Every entry in this file is a machine-learned estimate of what the listed functional would return, not a calculated or measured result. Some random noise has been added.

Using ML-r2SCAN, we find that the dopant segregation energy (best interface site relative to the semiconductor interior, negative if the interface is preferred) for an extra Mo atom between lattice sites at an interface site in the Ca5Si3 (relaxed from COD 1525743)/Ge(111) stack (remark: an idealized interface) is -1.11 eV.
The entry for Ag at an interstitial site sitting between the Hf5Ge3 film and the SiGe(001) surface (remark: an idealized interface) records the ML-r2SCAN interface segregation energy (referenced to the dopant inside the semiconductor, negative if the best interface site attracts it) as about -2.46 eV.
For the segregation energy (final minus initial energy as the dopant leaves the semiconductor interior for the best interface site) for interstitial vanadium at the WSi2/Si(001) interface (remark: an idealized interface), the ML-r2SCAN value is about -2.6 eV.
Within ML-r2SCAN, the segregation energy (final minus initial energy as the dopant leaves the semiconductor interior for the best interface site) for S at a site normally held by Si at the buried interface of amorphous HfO2-covered Si(001) (remark: an idealized interface; a learned potential made the glass) comes to about -1.3 eV.
The ML-r2SCAN number for the best-site segregation energy of an extra Pt atom between lattice sites at the interface of Rh2Ge on Si(001) (remark: an idealized interface) is about -1.9 eV.
ML-r2SCAN puts the best-site segregation energy (interface minus semiconductor interior) for the Cu_i defect at the interface between Ti (hcp) and Si(110) (remark: an idealized interface) at -1.1 eV.
With exchange and correlation described by ML-r2SCAN, the segregation energy (minimum dopant energy over interface sites minus its energy within the semiconductor) for a single Zn interstitial at the interface between ScNiSi and Si(001) (remark: an idealized interface) is -1.8 eV.
For an interface between Cu and Si(110) containing an interstitial Cu atom (remark: an idealized interface), the ML-r2SCAN segregation energy (minimum dopant energy over interface sites minus its energy within the semiconductor) is about -1.5 eV.
